Machine-learning estimates, not calculations

Within estimated r²SCAN+rVV10, β′-TaRu(110)/hexagonal molybdenum disulfide (0001) (remark: this method failed a lab check: work of separation) is found to have a work of separation of 1.78 J/m².
Within estimated r²SCAN+rVV10, rhombohedral nickel(II) sulfide (112̄0)/AlB2-type yttrium disilicide (101̄1) is found to have a work of separation of 1.96 J/m².
Within estimated r²SCAN+rVV10, CrB-type tantalum monoboride (001)/hexagonal ruthenium(0001) is found to have a work of separation of 5.12 J/m².
Within estimated r²SCAN+rVV10, rutile ruthenium dioxide (110)/tetragonal SrGa₄(112) is found to have a work of separation of 2.45 J/m².
delafossite cuprous chromite (11̄02)/orthorhombic calcium zirconate (100) was studied in estimated r²SCAN+rVV10, where its work of separation equals 1.2 J/m².
Within estimated r²SCAN+rVV10, rhodium(111) deposited on Mg-terminated magnesium diboride (0001) (aluminium diboride type) (remark: this method has passed no lab check, and failed one on pairs that react) is found to have a work of separation of 3.88 J/m².
Within estimated r²SCAN+rVV10, orthorhombic ruthenium diboride (001)/trigonal platinum diselenide (0001) is found to have a work of separation of 1.4 J/m².
Within estimated r²SCAN+rVV10, orthorhombic Y₃Ge₅(001)/cubic HfW₂(100) is found to have a work of separation of 3.72 J/m².